Estimates, from a fitted model

Each compound, then its ML-estimated stiffness coefficient C11 [GPa]
CrCoPt = 297
Li3Tl3P4 = 74
Ni0.3Pd0.7 = 234
K4CdBr6 = 28.6
ErCo4S = 201
MnGe2 (P6222) = 176
W0.06Mo0.94 (P63/mmc) = 465
HfN0.7252C0.2417 = 601
RbKBr2 = 34.1
Fe0.7Ni3.3 = 248
Fe0.24Mn0.76 = 158
ArCr3 = 204
BrGa2 = 55
Mg0.99Mn0.01O2H2 = 159
Ru0.4As0.6 = 282
PbMg0.6Nb0.4O3 = 173
DyIrCo = 233
Fe2.58Sb0.25O4 = 285
HoNi2GeB2 = 263
WIn = 251
K0.1Na1.9TeCl6 = 22.9
Rb2SeBr6 = 22.1
Sr3RhSeClBr6 = 43.8
BaF4Pd (I4/mcm) = 66
YCo2B2C = 307
Mn3CoSb2O9 = 242
SrMg0.4Ta0.6O3 = 266
CuClF = 61
Ni0.2Pd0.8 = 233
Fe0.79Ni0.21 = 172
MgIr2O5 = 313
K2RbZnBrCl4 = 30.3